Rough figures, taken from calculations and perturbed at random.

Approximate DFT-HSE06 | the Ga_{As}–Zn_{Ga} pair in ZB GaAs | binding energy (positive if they attract) (Ga_As(0) + Zn_Ga(-1) → Ga_As–Zn_Ga(-1)) | about 0.28 eV
Approximate DFT-HSE06 puts the binding energy (positive if they attract) (v_O(-1) + v_O(0) → v_O–v_O(-1)) for a vacancy of O next to a vacancy of O in α-quartz SiO2 (P3221) at 0.7 eV.
If you need the binding energy (positive if they attract) (B_Si(-1) + C_Si(0) → B_Si–C_Si(-1)) for the B_{Si}–C_{Si} pair in Si-I, approximate DFT-HSE06 gives -1.11 eV.
The binding energy (positive if they attract) (C_Si(0) + Zr_Si(-1) → C_Si–Zr_Si(-1)) that approximate DFT-r2SCAN assigns to C on Si's site next to Zr on Si's site in alpha-quartz SiO2 (P3221) is 1.7 eV.
Modelling the La_{Zr}–Ta_{Zr} pair in monoclinic ZrO2 (P2_1/c, no. 14) (remark: the host may rearrange around La_Zr–Ta_Zr(+2); the host may rearrange around La_Zr(+1)) with approximate DFT-HSE06, one finds that the binding energy (positive if they attract) (La_Zr(+1) + Ta_Zr(+1) → La_Zr–Ta_Zr(+2)) is 0.36 eV.
The approximate DFT-HSE06 number for the binding energy (positive if they attract) (Fermi level at the conduction band's bottom) of the Ca_{Hf}–H_{i} pair in baddeleyite-type HfO2 is about -0.09 eV.
When Ga on Zn's site next to Sn on In's site in InGaZnO4 (P2/m, an ordered alloy) is treated with approximate DFT-HSE06, the binding energy (positive if they attract) (Fermi level at the conduction band's bottom) is 0.0 eV.
Evaluating the binding energy (positive if they attract) (C_O(+6) + Ti_In(+1) → C_O–Ti_In(+7)) for the C_{O}–Ti_{In} pair in c-In2O3 (remark: C_O–Ti_In(+7) has rearranged away from the named sites; the host may rearrange around C_O–Ti_In(+7); C_O–Ti_In(+7) may not be converged; C_O(+6) may not be converged) with approximate PBE0 gives about -1.26 eV.
As for the V_{O}–H_{i} pair in zircon-type HfSiO4, the binding energy (positive if they attract) (v_O(0) + H_i(-1) → v_O–H_i(-1)) with approximate PBE0 comes out at about 0.55 eV.
